| compound | symmetry | case | theory | surface energy σ [J/m²] |
|---|---|---|---|---|
| CoGeS | Pbca | (100) surface | ML-r2SCAN+rVV10 | 1.39 |